crystal; space group; functional; log moment slope with log volume
MgMo2O4; Cm; ML-r²SCAN+U; 0.4
YMnZnGaCoNi5; R3m; ML-DFT (r2SCAN); 0.7
Ti3MnSi9Ge2N19; C2; ML-DFT (r2SCAN); 0.2
CrCu5Pd6Ru; P-6m2; ML-DFT (r2SCAN); 0.6
Sr3FeAlO6; R-3c; ML-r²SCAN+U; 0.1
gadolinium oxytelluride; P-3m1; ML-DFT (r2SCAN); 0.1
Ti2CoSn4P2Au2; Amm2; ML-DFT (r2SCAN); 6.6
CuMnGe2S6; C2; ML-r²SCAN+rVV10; 0.3
Ni2Mn3O8; P63mc; ML-r²SCAN+U; 0.4
Ti21Co3N20; P3m1; ML-DFT (r2SCAN); 1.3
6H-perovskite Ba3BiRu2O9; -; ML-DFT (r2SCAN); 0.3
NiHfSO6; P-31c; ML-r²SCAN+U; 0.0
YPa3In15Co5; P6/mmm; ML-DFT (r2SCAN); 3.7
MgMnTeO6; P-31c; ML-r²SCAN+U; 0.3
InCu7Ni6Sb2; P4/mmm; ML-DFT (r2SCAN); 4.9
Sr3FeNbO7; I4mm; ML-r²SCAN+U; 0.1
Bi2Fe2B2O9; Pbam; ML-r²SCAN+U; 0.0
MnFeV4O12; P1; ML-r²SCAN+U; 0.0
Sb3IrO7; P-1; ML-DFT (r2SCAN); 0.8
Ti2MnPt9; P4/mmm; ML-DFT (r2SCAN); 0.3
CoNiPd4; C2/m; ML-DFT (r2SCAN); 0.2
Mn7SbN2; C2/m; ML-DFT (r2SCAN); 0.7
Cu3Sc(PO4)4; Pmn21; ML-r²SCAN+U; 0.1